1. Ba2MgGe2O7 (space group P-42_1m), Ge-site Bi: ML-hybrid DFT (HSE06) (remark: further charges may be stable) transition level above valence band (0/-1) 3.58 eV
2. Nd3BeCrS7 (space group P63): ML-DFT (r2SCAN) shear modulus 36.8 GPa